# Output of a DFT surrogate for possibly hypothetical materials (not first-principles results)

[ML-r2SCAN] tetragonal YWMnSi2 (I-4m2, No. 119): incompressibility K = 138 GPa
[ML-r2SCAN] tetragonal V2AlB2 (I4/mmm, No. 139): elastic tensor component C12 = 133 GPa
[ML-r2SCAN] tetragonal MgGa7SnIr3 (I4/mmm, No. 139): plasmonic quality factor −ε_1/ε_2 at 633 nm = 0.07
[ML-r2SCAN] Y8Hf3Zr3O24 (P1), at 300 K: median phonon scattering time for heat-carrying modes = 13.3 ps
[ML-r2SCAN+rVV10 shifted to the HSE06 gap] rhombohedral Y(IO3)3 (R-3, No. 148): refractive index at 589 nm (E ⊥ c) = 2.01
[ML-r2SCAN] orthorhombic Ta4Zn2AgRu3Pt2 (Pmmm, No. 47): elastic tensor component C13 = 173 GPa
[ML-r2SCAN shifted to the HSE06 gap] orthorhombic Sr3MgTiN4 (Pnna, No. 52): predicted absorption onset relative to the band gap = 0.315 eV
[ML-r2SCAN+rVV10 shifted to the HSE06 gap] orthorhombic HoSeI (Pmmn, No. 59): linear absorption coefficient (direct transitions, 589 nm) = 0.0 per μm
[ML-r2SCAN] Si4MnZn3 (P4/mmm): elastic tensor component C13 = 74 GPa
[ML-r2SCAN+rVV10] triclinic C16H14IP3O2 (P1, No. 1): energy separation between the two lowest conduction bands = 0.13 eV
[ML-r2SCAN+U shifted to the HSE06 gap] orthorhombic Al3OF5 (Immm, No. 71): linear absorption coefficient (direct transitions, 589 nm) = 0.1 per μm
[ML-r2SCAN+rVV10 with HSE06 band edges] tetragonal GeO2(110) on an orthorhombic SrZrO3(101) substrate: conduction band offset of GeO2 with respect to SrZrO3 = -2.10 eV
[ML-r2SCAN with spin–orbit coupling] Sr2Tl2Ge3O9 (P21/c): E_g (r2SCAN+SOC) = 3.31 eV
[ML-r2SCAN] orthorhombic ReNiI (Pnma, No. 62): Drude plasma energy (maximum over directions) = 2.13 eV
[ML-r2SCAN] La4NS3Cl3 (P63mc): thin-film piezo coefficient e31f (max.) = 0.236 C m⁻²
[ML-GW (G0W0 from r2SCAN)] cubic Hf2In2O7 (Fd-3m, No. 227): predicted minimum direct band gap = 3.82 eV
[ML-r2SCAN+rVV10 shifted to the HSE06 gap] AgSbS2 (Pnma): lowest photon energy with direct absorption coefficient α_dir ≥ 1 μm⁻¹ = 2.11 eV
[ML-r2SCAN shifted to the HSE06 gap] monoclinic K4Hf2O[Lu4O8(OH)]2 (C2/c, No. 15): predicted absorption onset relative to the band gap = 0.266 eV
[ML-r2SCAN] Zr3WN6 (Cmc21): average phonon wavenumber = 394 cm⁻¹
[ML-r2SCAN+rVV10] R-3 La4Ti3O12(10-14) on I-42d MgSiAs2(101): smallest cross-interface atomic separation = 1.85 angstrom
[ML-r2SCAN] GdInSe (Pnma): F_vib(200 K) = -17.5 meV/atom
[ML-r2SCAN+U] rhombohedral Ba3Mn2PdO9(10-11) slab (R-3m, No. 166): predicted surface bandgap E_g = 1.21 eV
[ML-r2SCAN] tetragonal SmMg2H7 (P4_12_12, No. 92): polaron-renormalized electron effective mass = 2.54 m_0
[ML-r2SCAN shifted to the HSE06 gap] Sr3Cu3(SbO4)4 (P21/c): lowest photon energy with direct absorption coefficient α_dir ≥ 1 μm⁻¹ = 3.52 eV